Machine-learning estimates, not calculations

the Pd3B(110)/MgWO4(010) interface was studied in ML-estimated r²SCAN+rVV10 (remark: this method failed a lab check: work of separation), where its W_sep equals 1 J m-2.
Im-3m Cs(111) on Fm-3m Au(110) was studied in ML-estimated r²SCAN+rVV10, where its W_sep equals 1.3 J m-2.
Within ML-estimated r²SCAN+rVV10, the Ti3InN(111)/ZnCl2(110) interface (remark: this method failed a lab check: work of separation) is found to have a W_sep of 1.4 J m-2.
BeO(10−10) covered by TiN(001) was studied in ML-estimated r²SCAN+rVV10 (remark: this method failed a lab check: a work of adhesion's change between two substrates), where its W_sep equals 0.7 J m-2.
Within ML-estimated r²SCAN+rVV10, the InVO4(010)/BaTiSi3O9(0001) interface is found to have a W_sep of 1.9 J m-2.
the TiH2(112)/Nb2B3(010) interface was studied in ML-estimated r²SCAN+rVV10, where its W_sep equals 3.9 J m-2.
Within ML-estimated r²SCAN+rVV10, the PdTe2(0001)/PtAl(100) interface is found to have a W_sep of 1.4 J m-2.
the MgF2(110)/SrBi2O4(100) interface was studied in ML-estimated r²SCAN+rVV10, where its W_sep equals 0.3 J m-2.
Im-3m Li(110) on P63/mmc BaAgSb(10-10) was studied in ML-estimated r²SCAN+rVV10 (remark: this method failed a lab check: work of separation), where its W_sep equals 0.8 J m-2.
the TiSe(10-10)/SrNb4O6(001) interface was studied in ML-estimated r²SCAN+rVV10, where its W_sep equals 0.8 J m-2.
Within ML-estimated r²SCAN+rVV10, R-3m Ti8C5(01-12) on P6/mmm LaGa2(10-12) is found to have a W_sep of 2.4 J m-2.
Within ML-estimated r²SCAN+rVV10, the rhombohedral GeTe(11-20)/InTaO4(110) interface is found to have a W_sep of 0.7 J m-2.
Pm-3m PbTiO3(110) on I4/mmm Sm2O2Te(103) was studied in ML-estimated r²SCAN+rVV10, where its W_sep equals 1.4 J m-2.
Within ML-estimated r²SCAN+rVV10, the Ba2Nb5O9(001)/rhombohedral GeTe(11-20) interface (remark: this method failed a lab check: work of separation) is found to have a W_sep of 1 J m-2.
NaCl(110) covered by Zr(0001) was studied in ML-estimated r²SCAN+rVV10 (remark: this method failed a lab check: a work of adhesion's change between two substrates), where its W_sep equals 0.9 J m-2.
Within ML-estimated r²SCAN+rVV10, the LaPd3(100)/Er(10-10) interface is found to have a W_sep of 3.8 J m-2.
the CrO2(101)/TbHg(100) interface was studied in ML-estimated r²SCAN+rVV10, where its W_sep equals 4.6 J m-2.
the PtGe2(110)/NbB(010) interface was studied in ML-estimated r²SCAN+rVV10, where its W_sep equals 3.5 J m-2.
the SrSn2As2(0001)/Th(111) interface was studied in ML-estimated r²SCAN+rVV10, where its W_sep equals 1.3 J m-2.
Within ML-estimated r²SCAN+rVV10, the Nb5N6(0001)/zinc-blende BN(111)A interface (remark: this method failed a lab check: work of separation) is found to have a W_sep of 3.7 J m-2.
Within ML-estimated r²SCAN+rVV10, the Ir3Si(110)/Rh(111) interface is found to have a W_sep of 5.1 J m-2.
P63/mmc MoS2(0001) on Pnna BiTaO4(010) was studied in ML-estimated r²SCAN+rVV10, where its W_sep equals 0.3 J m-2.
I4/mmm NbPd3(112) on Fm-3m Pt(100) was studied in ML-estimated r²SCAN+rVV10, where its W_sep equals 4.7 J m-2.
Within ML-estimated r²SCAN+rVV10, the hexagonal CdS(0001)A/Ge(111) interface is found to have a W_sep of 1.1 J m-2.
Pmmn CuTe(001) on Im-3m V(110) was studied in ML-estimated r²SCAN+rVV10, where its W_sep equals 2.3 J m-2.
Ta2Si(112) covered by Mg(0001) was studied in ML-estimated r²SCAN+rVV10 (remark: this method has passed no lab check, and failed one on pairs that react), where its W_sep equals 2.3 J m-2.
the Ni(100)/LiZnN(100) interface was studied in ML-estimated r²SCAN+rVV10 (remark: this method failed a lab check: work of separation), where its W_sep equals 1.9 J m-2.
the Ni2Ge(100)/Zr5Te4(100) interface was studied in ML-estimated r²SCAN+rVV10, where its W_sep equals 1.2 J m-2.
the Ca2SnO4(010)/YCuS2(100) interface was studied in ML-estimated r²SCAN+rVV10, where its W_sep equals 1 J m-2.
the LaYO3(001)/NdSe2(100) interface was studied in ML-estimated r²SCAN+rVV10, where its W_sep equals 1.2 J m-2.
Within ML-estimated r²SCAN+rVV10, the Mo5Ge3(101)/NbIr(101) interface is found to have a W_sep of 4.3 J m-2.
the RuAl(100)/CdTe(100) interface was studied in ML-estimated r²SCAN+rVV10 (remark: this method failed a lab check: work of separation), where its W_sep equals 2.7 J m-2.